Estimated by a model fitted to DFT

SiC (P6<sub>3</sub>mc, #186), vacancy-mediated Bi diffusion on the C sublattice, 4H, q=-2
functional: surrogate r2SCAN
migration barrier: 4.56 eV

monoclinic HfO<sub>2</sub>, Sc<sub>Hf</sub>-Si<sub>Hf</sub> complex
functional: ML-HSE06
remark: shallow levels aren't counted
(0/-) CTL below the CBM: 4.71 eV

α-Al<sub>2</sub>O<sub>3</sub>, Mn<sub>Al</sub>-Li<sub>i</sub> complex
functional: ML-HSE06
pair binding energy (energy cost of separating the pair) for neutral defects: 5.31 eV